Estimates, from a fitted model

# ML-estimated fundamental band gap [eV]; ML-estimated linear thermal expansion coefficient [10⁻⁶/K]; ML-estimated volume modulus [gigapascals]
AgYSrTe3 = 1.5 15.6 39.6
BaMnI4O12 = 3.1 21.1 39.9
Ag4.18Ba6Sn2.82Se16 = 1.5 14.6 39.9
NaTaAs4O13 = 4.2 10.4 43.0
NaTe3O4 [Pm-3n, #223] = 2.6 21.1 38.9
SbTl3Se3 = 1.3 22.4 19.2
SnAg2HgS4 = 1.4 4.6 49.3
Sr11S4O24 [C2/c, #15] = 5.5 14.7 81
Tl4Nb2O11 = 2.4 7.8 145
Tb2Se3 = 1.8 13.0 75
AsPNi0.5Pd0.5 = 0.51 9.8 126
BaRb2SnS4 = 3.3 22.9 23.0
Sn0.99Ge0.01Te = 0.22 19.0 38.1
Cu0.05Co0.95Mn2O3 = 2.9 11.8 146
Sr3AuSe4Br = 1.6 18.2 38.7
Zn0.9Co0.1Ba2O3 = 3.0 14.3 83